Machine-learning estimates, not calculations

## alpha-Al2O3 (R-3c), interstitial Cu next to interstitial Fe
ML-estimated HSE06 results
binding energy with the Fermi level at mid-gap: 0.02 eV

## monoclinic HfO2 (P21/c), Cu_Hf-Lu_Hf pair
ML-HSE06 results
remark: shallow levels aren't counted
thermodynamic 0/-1 level above the valence band: 0.88 eV

## β-Ga2O3, nearest-neighbor pair of interstitial O and an extra, interstitial Cu atom
estimated HSE06 results
stabilization energy of the pair in Cu_i(+1) + O_i(-1) → Cu_i–O_i(0): 1.25 eV

## InGaZnO4 (P2/m), Si_Ga substitution paired with a Cr atom at an interstitial site, an ordered alloy
ML-predicted HSE06 results
remark: shallow levels aren't counted
thermodynamic charge transition level (+4/+3) from the valence band: 0.89 eV

## HfZrO4 (Pc), nearest-neighbour configuration of substitutional Sr on the Zr site and Cu on the Hf sublattice, an ordered alloy
ML-estimated HSE06 results
Fermi-level-dependent binding energy at the host's own trapped hole's level: 0.91 eV

## zinc-blende GaAs (F-43m), Na at a Ga site next to Si on the As site
ML-estimated HSE06 results
remark: shallow levels aren't counted
-1/-2 thermodynamic level (from VBM): 0.7 eV

## wurtzite AlN, As on Al's site next to interstitial Cl
estimated HSE06 results
remark: shallow levels aren't counted
+3/+1 thermodynamic level below the CBM: 3.95 eV

## bixbyite In2O3 (Ia-3), N substituting for O beside B substituting for In
surrogate HSE06 results
energy released by the reaction B_In(0) + N_O(+2) → B_In–N_O(+2): 1.78 eV

## 4H-SiC (P63mc), Ti-on-Si substitution next to Pd substituting for C
ML-estimated HSE06 results
remark: shallow levels aren't counted
0/-1 thermodynamic level (from VBM): 1.95 eV

## LiTaO3, Ru(i)^+4, rhombohedral
surrogate HSE06 results
hopping barrier for long-range diffusion: 2.72 eV

## low quartz (SiO2), complex of As substituting for Si and a Li_Si substitution
ML-HSE06 results
binding energy (Fermi level at the conduction band's bottom): -1.42 eV

## Cu2O (Pn-3m), Ni in place of one Cu atom beside substitutional N on the O sublattice
ML-estimated HSE06 results
remark: shallow levels aren't counted
thermodynamic charge transition level (0/-1) from the valence band: 1.35 eV

## diamond, interstitial Be, q = +2
ML-HSE06 results
long-range migration barrier: 1.34 eV

## rutile GeO2 (P42/mnm), one Cr atom in an interstitial position with Sr on the Ge sublattice as its nearest neighbour
estimated HSE06 results
binding energy (Fermi level at the conduction band's bottom): 0.94 eV

## wurtzite ZnO (P63mc), nearest-neighbor pair of a cobalt interstitial and substitutional aluminum on the zinc sublattice
ML-estimated HSE06 results
binding energy (attraction positive) for Al_Zn(+1) + Co_i(+1) → Al_Zn–Co_i(+2): -0.7 eV

## diamond-cubic Ge (Fd-3m), Cl at an interstitial site immediately neighbouring the Si-on-Ge substitution
ML-predicted HSE06 results
remark: shallow levels aren't counted
transition level above valence band (+1/0): 0.7 eV

## bixbyite Sc2O3, aluminum substituting for scandium next to a carbon interstitial
ML-predicted HSE06 results
pair binding energy (Al_Sc(0) + C_i(+1) → Al_Sc–C_i(+1)): 0.96 eV

## hafnon, HfSiO4, In on Hf's site next to P on O's site
ML-estimated HSE06 results
remark: shallow levels aren't counted
+2/0 level relative to the VBM: 2.51 eV

## rhombohedral LaAlO3, complex of the S_O substitutional defect and Sr on the Al sublattice at nearest-neighbour separation
ML-HSE06 results
remark: shallow levels aren't counted
+5/+3 ionization level above the VBM: 1.05 eV

## beta-Si3N4 (P63/m), P substituting for N immediately neighbouring the As_Si substitutional defect
ML-estimated HSE06 results
binding energy (positive if they attract) (As_Si(-1) + P_N(0) → As_Si–P_N(-1)): 1.32 eV

## hexagonal BN, Zn at a site normally held by B next to an interstitial H atom
surrogate HSE06 results
E_B (neutral): 4.67 eV

## wurtzite GaN, Ag on Ga's site next to Te on N's site
ML-estimated HSE06 results
remark: shallow levels aren't counted
thermodynamic +3/+1 level above the valence band: 0.38 eV

## ZnS, F(S) diffusing via V(S), q = +3, zinc-blende
ML-estimated HSE06 results
migration barrier: 1.63 eV

## BeO (P63mc), vanadium migration by the interstitial mechanism, wurtzite, charge +1
estimated HSE06 hybrid DFT results
migration barrier: 1.62 eV

## monoclinic ZrO2 (P21/c), Te-on-O substitution with interstitial H as its nearest neighbour
surrogate HSE06 results
remark: shallow levels aren't counted
E_C − ε(+3/+1): 3.46 eV

## Si, defect pair of a lithium interstitial and a vanadium interstitial
surrogate HSE06 results
binding energy of the complex (energy cost of separating the pair) for p-type limit, EF = Ev: -0.48 eV

## rutile SnO2, Ga on Sn's site next to W on Sn's site
ML-estimated HSE06 results
complex binding energy with E_F at the valence band's top: 0.03 eV

## rutile TiO2, Te on O's site next to a vacancy of O
surrogate HSE06 results
complex binding energy, Te_O(0) + v_O(0) → Te_O–v_O(0): 0.44 eV

## 2H-WS2, Nb substituting for W next to Ag substituting for W
ML-predicted HSE06 results
remark: shallow levels aren't counted
-2/-3 level, VBM-referenced: 1.37 eV

## zinc-blende GaSb, Hf replacing a Ga atom paired with a Cl_i interstitial
ML-predicted HSE06 results
binding energy (positive if they attract) (Hf_Ga(+1) + Cl_i(-1) → Hf_Ga–Cl_i(0)): 0.53 eV